Neither calculated nor measured, every value below is a machine-learned model's estimate of what the named method would find. Some random noise has been added.

The complex binding energy (> 0 is attractive) for neutral defects obtained with estimated HSE06 hybrid DFT for Re(Ge)–Zr(i) in Ge is about 2.02 eV.
When a copper–nitrogen defect pair (Cu<sub>i</sub>–N<sub>Si</sub>) in zinc-blende GeSi (F-43m, compositionally ordered alloy) is treated with estimated HSE06 hybrid DFT, the pairing energy (energy released on pairing) for neutral defects is 1.09 eV.
As for a tantalum–beryllium defect pair (TaSi–BeSi) in zinc-blende SiGe (F-43m, chemically ordered alloy), the complex binding energy (energy released on pairing) for neutral pair from neutral constituents with estimated HSE06 hybrid DFT comes out at about 0.73 eV.
Q: What is the estimated HSE06 hybrid DFT binding energy (neutral defects, positive = bound) for Na_i–Zr_i in zinc-blende Si0.5Ge0.5 (F-43m, ordered alloy)? A: 1.4 eV.
Going by estimated HSE06 hybrid DFT, the E_bind (neutral pair from neutral constituents, energy released on pairing) for Co on Ge's site next to interstitial Al in zinc-blende SiGe (F-43m, an ordered alloy) should be 2.3 eV.
If estimated HSE06 hybrid DFT is used for diamond cubic Si (Fd-3m, #227) containing the Al_i defect attached to the vacancy-dopant cluster Mg2V, the resulting interstitial trapping energy (energy before capture minus energy after, neutral charge states throughout) is 3.0 eV.
For reference, the estimated HSE06 hybrid DFT binding energy (positive if they attract) (between neutral defects) for the Ga–N complex (Ga_{Si}–N_{i}) in Si-I is 1.15 eV.
